Estimates, from a fitted model

# ML-estimated bandgap [eV]; ML-estimated atomic volume [Å³]; ML-estimated Debye temperature [K]
CrC<sub>4</sub>N<sub>0.6</sub>Br<sub>0.4</sub>O<sub>5</sub> 3.13, 16.35, 311
Cu<sub>2</sub>Sn<sub>0.33</sub>Si<sub>0.67</sub>S<sub>3</sub> 1.78, 18.53, 323
RbCdPtO<sub>3</sub>Cl 2.21, 18.93, 213
SrGe<sub>7</sub>As<sub>10</sub> 0.87, 23.7, 254
Rb<sub>0.15</sub>Ag<sub>0.85</sub>AsO<sub>3</sub> (No. 161) 2.85, 13.93, 286
Cu<sub>1.2</sub>Ag<sub>0.8</sub>ZnSnSe<sub>4</sub> 0.99, 24.1, 221
ZnCaAsPCo 0.65, 17.64, 321
Hf<sub>0.18</sub>Ni<sub>2</sub>Te<sub>2.82</sub>O<sub>8</sub> 3.78, 13.87, 331
Tl3Ga3Ge7Se20 2.06, 27.0, 180
lithium bismuth selenide (LiBiSe<sub>2</sub>) 0.21, 24.1, 204
FeSc2Se4 1.25, 23.4, 261
barium gold selenide (BaAu<sub>2</sub>Se<sub>4</sub>) 0.99, 26.7, 148
Ba0.48Ca1.52CdWO6 3.50, 13.26, 388
Tl<sub>3</sub>SiTe<sub>3</sub> 1.09, 32.7, 104
zinc nickel selenide (ZnNi<sub>2</sub>Se<sub>3</sub>) 0.72, 17.70, 260
LuP0.7C2.3O9 (P-1, no. 2) 7.08, 14.50, 351
EuGa<sub>3</sub>(LaO<sub>3</sub>)<sub>4</sub> 3.26, 13.73, 415
Rb<sub>2</sub>SiBr<sub>6</sub> 3.67, 32.3, 128
thulium tin oxide (Tm<sub>1.99</sub>Sn<sub>0.01</sub>O<sub>3</sub>) 5.37, 14.42, 390
Cu<sub>3</sub>SeO<sub>3</sub>Cl 2.39, 15.02, 230
CsLaP<sub>4</sub>S<sub>12</sub> 3.14, 26.1, 202
CsP(SO4)2 7.39, 16.11, 256
Rb3HoAs2S8 2.28, 28.8, 186
Ce<sub>3</sub>SiAgO<sub>7</sub> 2.97, 14.48, 375
WS1.7Se0.3 1.99, 18.23, 256
Ba3Mn2Si3Sb4Te17 0.76, 32.7, 155
CsCe<sub>2</sub>Ag<sub>5</sub>Se<sub>5</sub>S 1.26, 25.5, 173
Al<sub>3</sub>GaB<sub>4</sub>O<sub>12</sub> 7.15, 8.42, 847
MgErSeO 2.02, 16.91, 326
HfS<sub>1.1</sub>Se<sub>0.9</sub> (No. 164) 1.58, 23.5, 211
NdSbSSeO 0.95, 22.3, 226
SrNi(BrO<sub>3</sub>)<sub>4</sub> 3.86, 15.19, 277